Estimates, from a fitted model

Table. ML-estimated refractive index.
KHoH4 1.9
Rb12Na2GeO9 1.7
NdHS2O8 1.7
LiAsGeO5 1.7
Li0.03Ag0.97Cl 2.0
K3FeSr6N6 2.3
Lu2CrO6 2.2
NaB3Te5 2.9
Hg2Cu(AsSe4)2 3.2
NaBH2CO5 1.5
Ia-3d Ba3Al2(OH)12 1.6
Cd0.32Mn0.68Te 2.8
Rb2NaInBr6 1.7
Rb2H4WO6 1.6
Rb0.94Cs0.06Br 1.6
KNiAs3S9 2.5